Estimated by a model fitted to DFT

ML-estimated r2SCAN+rVV10 run on Os(0001) in contact with Nb2C(01−11) (remark: this method has passed no lab check, and failed one on pairs that react) finished: work of separation = 4.8 J/m²
ML-estimated r2SCAN+rVV10 run on rock-salt LaBi(100) on SiO2(100) [P4_12_12] (remark: this method failed a lab check: work of separation) finished: work of separation = 1.8 J/m²
ML-estimated r2SCAN+rVV10 run on cubic SnTe(100) on tetragonal HgCdTe2(100) [zincblende (110)] finished: work of separation = 0.5 J/m²
ML-estimated r2SCAN+rVV10 run on P63/mmc PtSb(10-10) on P4/mmm FeNi(101) finished: work of separation = 2.3 J/m²
ML-estimated r2SCAN+rVV10 run on rhombohedral RbErO2(0001) on orthorhombic LaYO3(100) finished: work of separation = 0.3 J/m²
ML-estimated r2SCAN+rVV10 run on Bi(0001) in contact with V2C(110) (remark: this method has passed no lab check, and failed one on pairs that react) finished: work of separation = 2 J/m²
ML-estimated r2SCAN+rVV10 run on tetragonal Sn(101) on tetragonal Ba2OTe(001) (remark: this method failed a lab check: work of separation) finished: work of separation = 0.5 J/m²
ML-estimated r2SCAN+rVV10 run on I4/m Zr5Te4(110) on Cmc21 BaZnF4(110) (remark: this method failed a lab check: work of separation) finished: work of separation = 0.8 J/m²
ML-estimated r2SCAN+rVV10 run on Pd(001) in contact with WSi2(001) (remark: this method has passed no lab check, and failed one on pairs that react) finished: work of separation = 4.8 J/m²
ML-estimated r2SCAN+rVV10 run on cubic BaF2(110) on tetragonal CuAlSe2(101) finished: work of separation = 0.6 J/m²
ML-estimated r2SCAN+rVV10 run on monoclinic Ir4Si5(001) on fluorite-type PtIn2(111) finished: work of separation = 2 J/m²
ML-estimated r2SCAN+rVV10 run on fluorite-type PtIn2(110) on L12 NbRh3(110) finished: work of separation = 3.2 J/m²
ML-estimated r2SCAN+rVV10 run on delafossite PtCoO2(0001) on cubic CaO(100) (remark: this method failed a lab check: work of separation) finished: work of separation = 1.9 J/m²
ML-estimated r2SCAN+rVV10 run on cubic Cu3NbS4(110) on cubic ZnSe(110) finished: work of separation = 0.7 J/m²
ML-estimated r2SCAN+rVV10 run on rhombohedral SnSb2Te4(0001) on ε-GaSe(0001) finished: work of separation = 0.2 J/m²
ML-estimated r2SCAN+rVV10 run on Tl(0001) in contact with Si2N2O(010) (remark: this method failed its lab check) finished: work of separation = 0.8 J/m²
ML-estimated r2SCAN+rVV10 run on cubic Ti2C(110) on bcc V(110) finished: work of separation = 4.8 J/m²
ML-estimated r2SCAN+rVV10 run on bcc Li(100) on cubic HfC(100) finished: work of separation = 1.5 J/m²
ML-estimated r2SCAN+rVV10 run on P6/mmm LaGa2(0001) on Fm-3m AcH2(111) finished: work of separation = 2.2 J/m²
ML-estimated r2SCAN+rVV10 run on hexagonal Ti5Si3(0001) on hexagonal Re(0001) finished: work of separation = 5 J/m²
ML-estimated r2SCAN+rVV10 run on I4/mcm Mo5Si3(100) on Im-3m Ta(110) finished: work of separation = 5.1 J/m²
ML-estimated r2SCAN+rVV10 run on rhombohedral Ni3C(11-23) on CsCl-type TbZn(100) finished: work of separation = 4.3 J/m²
ML-estimated r2SCAN+rVV10 run on fcc Al(111) on cubic LaNi2(111) finished: work of separation = 2.7 J/m²
ML-estimated r2SCAN+rVV10 run on hexagonal Mg(10-10) on hexagonal NbN(10-10) finished: work of separation = 1.7 J/m²